Machine-learning estimates, not calculations

HoTl(111) on a Ti3O(10-10) substrate / ML-predicted r²SCAN+rVV10 / work of separation: 2.77 J m-2
LaGa2(10-11) on a dititanium oxide (0001) substrate / ML-predicted r²SCAN+rVV10 / work of separation: 2.87 J m-2